Q: What does ML-DFT-r2SCAN give for Y8Sb [Fmmm]?
A: The interband ε2 at 1.25 eV is 28.

Task: estimate the ML-DFT-r2SCAN result for Be3AlFe2B12C6 [R3m].
Answer: interband ε2 at 1.25 eV 13

Q: What does ML-DFT-r2SCAN give for Ca3Mg3RhAu2 [P-62m]?
A: The interband ε2 at 1.25 eV is 28.

Task: estimate the ML-DFT-r2SCAN result for BaLa2Al3Ga8Au [R-3].
Answer: interband ε2 at 1.25 eV 43

Task: estimate the ML-DFT-r2SCAN result for ScCuSi [Pnma].
Answer: interband ε2 at 1.25 eV 26

Task: estimate the ML-DFT-r2SCAN result for Gd2RuPt3Sc4 [Pmc21].
Answer: interband ε2 at 1.25 eV 25

Task: estimate the ML-DFT-r2SCAN result for Nb6GeN [Pm-3].
Answer: interband ε2 at 1.25 eV 42

Q: What does ML-DFT-r2SCAN give for Pd3Pt2Zn [P4/mmm]?
A: The interband ε2 at 1.25 eV is 33.

Q: What does ML-DFT-r2SCAN give for YAg2Ga2 [R-3m]?
A: The interband ε2 at 1.25 eV is 26.

Task: estimate the ML-DFT-r2SCAN result for Sr2NiRh9 [R-3m].
Answer: interband ε2 at 1.25 eV 47

Task: estimate the ML-DFT-r2SCAN result for Sr2AuAl [P-3m1].
Answer: interband ε2 at 1.25 eV 19

Task: estimate the ML-DFT-r2SCAN result for HfNbFe2B16 [Pmma].
Answer: interband ε2 at 1.25 eV 21